crystal & method & remark & E [GPa] \\
\hline
W33Sb17Se50 glass (at.%) & ML-r²SCAN+rVV10 & a learned potential made the glass & 46 \\
Al2O3–Y2O3–La2O3 glass (67 mol% Al2O3, 25 mol% Y2O3, 8 mol% La2O3) & ML-r²SCAN+rVV10 & a learned potential made the glass & 122 \\
Al8Ge29As26Sb37 glass (at.%) & ML-r²SCAN+rVV10 & a learned potential made the glass & 46 \\
HfO2–WO3–TiO2 glass (71 mol% HfO2, 22 mol% WO3, 7 mol% TiO2) & ML-r²SCAN+rVV10 & a learned potential made the glass & 105 \\
Hf0.58Y0.42O0.84N0.63 glass & ML-r²SCAN+rVV10 & a learned potential made the glass & 133 \\
Si0.77Mg0.23O1.38N0.26 glass & ML-r²SCAN+rVV10 & a learned potential made the glass & 99 \\
amorphous Ta53H29O18 at 1.950 g/cm³ & ML-r²SCAN+rVV10 & a learned potential made the glass & 151 \\
Ge31Se31S38 glass (at.%) & ML-r²SCAN+rVV10 & a learned potential made the glass & 14 \\